Estimated by a model fitted to DFT

crystal  space group  system  theory  result
zinc-blende AlAs  F-43m  substitutional Mg on the Al site next to a single Li interstitial  ML-estimated HSE06  binding energy (positive if they attract) (Fermi level at the valence band's top) 0.51 eV
bixbyite In2O3  Ia-3  W on In's site next to W on In's site  estimated HSE06  binding energy (positive if they attract) (Fermi level at the host's own trapped hole's level) -2.49 eV